Ca3C (Immm, orthorhombic) was studied in ML-r2SCAN+rVV10, where its rms Fermi velocity equals 3.73 ×10⁵ m/s.
Mo3TiB4 (Pmm2) was studied in ML-DFT-r2SCAN, where its rms Fermi velocity equals 5.21 ×10⁵ m/s.